Surrogate-model predictions for possibly hypothetical materials (not calculations)

With ML-r2SCAN, we obtain for the PdBi2/β-Ga2O3 (-201) interface an interfacial energy γ of 1.13 J m⁻². With ML-r2SCAN, we obtain for the PtSn4/diamond (111) interface an interfacial energy γ of 3.59 J m⁻². Calculations on the Y5Sn3/H-terminated diamond (001) interface with ML-r2SCAN yield an interfacial energy γ of 1.28 J m⁻². Calculations on the CuGa2/c-BN (001) interface with ML-r2SCAN yield an interfacial energy γ of 4.31 J m⁻². With ML-r2SCAN, we obtain for the NbB/ZnO (0001) interface an interfacial energy γ of -0.55 J m⁻². With ML-r2SCAN, we obtain for the Ti3Pt5/AlGaN2 (000-1) interface an interfacial energy γ of 1.52 J m⁻². With ML-r2SCAN, we obtain for the TiNi2Ga/ZnSe (001) interface an interfacial energy γ of 0.51 J m⁻². With ML-r2SCAN, we obtain for the Bi/InAlP2 (110) interface an interfacial energy γ of 0.66 J m⁻². Calculations on the PtAl2/Si (111) interface with ML-r2SCAN yield an interfacial energy γ of 0.81 J m⁻². With ML-r2SCAN, we obtain for the ZrRh3/c-BN (001) interface an interfacial energy γ of 3.67 J m⁻². Calculations on Pd3Pb on Si(001), with segregated Sc with ML-r2SCAN yield an interfacial energy γ of -0.82 J m⁻². Calculations on the TaV2/AlN (10-10) interface with ML-r2SCAN yield an interfacial energy γ of 2.18 J m⁻². With ML-r2SCAN, we obtain for Eu on Ge(111) an interfacial energy γ of -2.12 J m⁻². Calculations on the HfW2/AlGaN2 (10-10) interface with ML-r2SCAN yield an interfacial energy γ of 0.66 J m⁻². With ML-r2SCAN, we obtain for Ta2AlC on 6H-SiC(000-1) an interfacial energy γ of 0.50 J m⁻². With ML-r2SCAN, we obtain for the VRh3/ZnS (001) interface an interfacial energy γ of 1.07 J m⁻². With ML-r2SCAN, we obtain for the YIr/AlGaAs2 (001) interface an interfacial energy γ of -0.19 J m⁻². Calculations on the Er3Si5/AlGaAs2 (110) interface with ML-r2SCAN yield an interfacial energy γ of -0.02 J m⁻². Calculations on the ErGa3/Ga2AsP (110) interface with ML-r2SCAN yield an interfacial energy γ of 0.48 J m⁻². Calculations on the CoSi2/GaP (001) interface with ML-r2SCAN yield an interfacial energy γ of 1.40 J m⁻². Calculations on the Zr2Rh/BAs (110) interface with ML-r2SCAN yield an interfacial energy γ of -0.16 J m⁻². With ML-r2SCAN, we obtain for the Pd3Pb/Si (001) interface, with O segregation an interfacial energy γ of -1.20 J m⁻². With ML-r2SCAN, we obtain for the V/4H-SiC (0001) interface an interfacial energy γ of 0.77 J m⁻². Calculations on the WB/AlGaN2 (000-1) interface with ML-r2SCAN yield an interfacial energy γ of 2.06 J m⁻².